ML-r2SCAN meta-GGA gives Ni₂Pd₃Cu₂Au [P4̄m2] an estimated E_gap of 0.00 eV. ML-HSE06 hybrid DFT predicts that the point defect V_Ag in AgCuAl₂S₄ [P1̄] (remark: further charges may be stable) has a (-/0) defect level above the top of the valence band of 0.18 eV.